# Approximate values from a learned model for materials that may not exist (not calculations)

TlGeSe$_3$ (No. 41) by ML-r2SCAN with spin–orbit coupling -> spin-splitting parameter α of the valence band 0.1506 eV Å
ScAuSe$_2$ (No. 62) by ML-r2SCAN with spin–orbit coupling -> spin-splitting parameter α of the valence band 0.0000 eV Å